| Crystal | Space group | Method | Absorption of a small sphere in water (700 to 1350 nm) [μm²/μm³] |
|---|---|---|---|
| Al3Zn2Si2 | #12 | ML-r²SCAN | 2.38 |